Estimates from a network trained on simulations (not first-principles results).

Crystal & Symmetry & Case & Functional & Result \\
\hline
Co$_{4}$Fe$_{8}$GeSi$_{3}$ & R$\bar{3}$m & (10$\bar{1}$1) slab & ML-r²SCAN & adsorption energy of COOH by r2SCAN -1.75 eV \\
Ho$_{2}$Si$_{2}$S$_{7}$ & C2/c & (11$\bar{1}$) slab & ML-RPBE & adsorption energy of H by RPBE 1.06 eV \\
Hf$_{3}$Pt$_{4}$AlGe$_{4}$ & Pma2 & (011) slab & an ML model of the study of adsorption in HSE06 (starting from r2SCAN's structures) & adsorption energy of OH by HSE06 -1.66 eV \\
CdAg$_{2}$SnMoSe$_{7}$ & C2 & (113) slab & ML-RPBE & adsorption energy of OH by RPBE 0.55 eV \\
Ag2CdSnTe4 & I-42m & (101) surface & an ML model of the study of adsorption in HSE06 (starting from r2SCAN+rVV10's structures) & adsorption energy of CO by HSE06 -0.21 eV \\
Hf2MnBe & Fm-3m & (110) surface & ML-r²SCAN & adsorption energy of H by r2SCAN -1.14 eV \\
IrPd$_{2}$Ga$_{2}$ & Cmmm & (311) slab & ML-RPBE & adsorption energy of Cl by RPBE -0.66 eV \\
Ti$_{3}$Mn$_{4}$Al & P4/mmm & (112) slab & ML-RPBE & adsorption energy of H by RPBE -0.79 eV \\
SrCu$_{6}$O$_{8}$ & Fm$\bar{3}$m & (210) slab & ML-r²SCAN & adsorption energy of H by r2SCAN -1.64 eV \\
NbHf$_{8}$TiN$_{12}$ & Cm & (001) slab & an ML model of the study of adsorption in HSE06+D4 (starting from r2SCAN's structures) & adsorption energy of H by HSE06+D4 -0.85 eV \\
NaPtH$_{3}$ & Cmcm & (170) slab & ML-r²SCAN & adsorption energy of N by r2SCAN 1.44 eV \\
Ti$_{2}$GeSi & P2$_{1}$/m & (021) slab & ML-RPBE & adsorption energy of S by RPBE -1.63 eV \\
W3Si5B & Cmcm & (111) surface & an ML model of the study of adsorption in HSE06+D4 (starting from r2SCAN+rVV10's structures) & adsorption energy of CO by HSE06+D4 -1.97 eV \\
Y2Fe17N3 & R-3m & (11-20) surface & ML-r²SCAN & adsorption energy of H by r2SCAN -0.93 eV \\
Mn3Pt4 & P2/m & (111) surface & ML-RPBE & adsorption energy of O by RPBE 0.10 eV \\
RhBiSb & P2$_{1}$/c & (100) slab & ML-RPBE & adsorption energy of CO by RPBE -1.27 eV \\